Surrogate-model predictions for known or invented materials (not calculations):

* amorphous 59BaO-41ZrO2 (mol%): ML-r²SCAN+rVV10 (remark: a learned potential made the glass) Young's modulus 57 GPa
* a-Si0.56Al0.31W0.13O1.693N0.188: ML-r²SCAN+rVV10 (remark: a learned potential made the glass) Young's modulus 85 GPa
* amorphous Ga40As26La34: ML-r²SCAN+rVV10 (remark: a learned potential made the glass) Young's modulus 60 GPa
* a-Ge47As13Se21Si19: ML-r²SCAN+rVV10 (remark: a learned potential made the glass) Young's modulus 57 GPa